Learned estimates of DFT results

ML-r2SCAN+rVV10 with HSE06 band edges run on Fd-3m ZrW2(111) on I4/mmm Pr2O2Te(103) (remark: this method failed a lab check; 4f levels left out) finished: Ec − EF at the interface = 0.64 eV
ML-r2SCAN+rVV10 with HSE06 band edges run on LaPd₃(100)/Ba₂Bi₂O₅(100) interface (remark: this method failed a lab check) finished: Ec − EF at the interface = 0.57 eV
ML-r2SCAN+rVV10 with HSE06 band edges run on I4/mcm Hf2Ge(112) on P-3m1 MgCl2(0001) (remark: this method failed a lab check) finished: Ec − EF at the interface = 0.88 eV
ML-r2SCAN+rVV10 with HSE06 band edges run on Pd₃Sn(111)/LiF(100) interface (remark: this method failed a lab check) finished: Ec − EF at the interface = 5.58 eV
ML-r2SCAN+rVV10 with HSE06 band edges run on Pd₁₆S₇(110)/BaZrO₃(100) interface (remark: this method failed a lab check) finished: Ec − EF at the interface = 2.20 eV
ML-r2SCAN+rVV10 with HSE06 band edges run on P63/mmc PtSn(10-10) on P21/c HfO2(11-1) (remark: this method failed a lab check) finished: Ec − EF at the interface = 1.84 eV
ML-r2SCAN+rVV10 with HSE06 band edges run on Ta₂N(112̄1̄)/BaMg₂Sb₂(101̄1) interface (remark: this method failed a lab check) finished: Ec − EF at the interface = 0.17 eV
ML-r2SCAN+rVV10 with HSE06 band edges run on CaAg(001)/tetragonal HfO₂(101) interface (remark: this method failed a lab check) finished: Ec − EF at the interface = 1.43 eV
ML-r2SCAN+rVV10 with HSE06 band edges run on NbAs₂(001)/CaSc₂O₄(100) interface (remark: this method failed a lab check) finished: Ec − EF at the interface = 1.56 eV
ML-r2SCAN+rVV10 with HSE06 band edges run on ZrW₂(100)/ScTaO₄(110) interface (remark: this method failed a lab check) finished: Ec − EF at the interface = 1.31 eV
ML-r2SCAN+rVV10 with HSE06 band edges run on Ni₃C(011̄2)/AlN(101̄0) interface (remark: this method failed a lab check) finished: Ec − EF at the interface = 3.05 eV
ML-r2SCAN+rVV10 with HSE06 band edges run on Ho(101̄1)/hexagonal CdSe(101̄0) interface (remark: this method failed a lab check; 4f levels left out) finished: Ec − EF at the interface = -0.26 eV
ML-r2SCAN+rVV10 with HSE06 band edges run on Fm-3m ScS(100) on Pbca PdS2(001) (remark: this method failed a lab check) finished: Ec − EF at the interface = 0.25 eV
ML-r2SCAN+rVV10 with HSE06 band edges run on Ti(101̄1)/WO₃(001) interface (remark: this method failed a lab check) finished: Ec − EF at the interface = -1.03 eV
ML-r2SCAN+rVV10 with HSE06 band edges run on NdSe(100)/hexagonal GaN(112̄0) interface (remark: this method failed a lab check; 4f levels left out) finished: Ec − EF at the interface = 0.80 eV
ML-r2SCAN+rVV10 with HSE06 band edges run on TiGe₂(010)/Zr₂N₂S(0001) interface (remark: this method failed a lab check) finished: Ec − EF at the interface = -0.10 eV
ML-r2SCAN+rVV10 with HSE06 band edges run on Pm-3m VTc(110) on Pmn21 AgCu2PS4(010) (remark: this method failed a lab check) finished: Ec − EF at the interface = 1.72 eV
ML-r2SCAN+rVV10 with HSE06 band edges run on Na(110)/Ca₃SiO(100) interface (remark: this method failed a lab check) finished: Ec − EF at the interface = 0.59 eV
ML-r2SCAN+rVV10 with HSE06 band edges run on Nb(110)/NaN₃(112̄0) interface, coincidence cell 2 (remark: this method failed a lab check) finished: Ec − EF at the interface = 1.72 eV
ML-r2SCAN+rVV10 with HSE06 band edges run on TiAl₃(001)/B₄C(010) interface (remark: this method failed a lab check) finished: Ec − EF at the interface = 2.14 eV
ML-r2SCAN+rVV10 with HSE06 band edges run on P4/mbm Nb3B2(100) on P42/mnm MnO2(100) (remark: this method failed a lab check) finished: Ec − EF at the interface = 0.16 eV
ML-r2SCAN+rVV10 with HSE06 band edges run on P-6m2 MoP(10-10) on P21/c Ba2TiO4(010) (remark: this method failed a lab check) finished: Ec − EF at the interface = 3.41 eV
ML-r2SCAN+rVV10 with HSE06 band edges run on NiAl(111)/AlP(100) interface (remark: this method failed a lab check) finished: Ec − EF at the interface = 0.84 eV
ML-r2SCAN+rVV10 with HSE06 band edges run on TiN(100)/HfGeTe₄(010) interface (remark: this method failed a lab check) finished: Ec − EF at the interface = 0.28 eV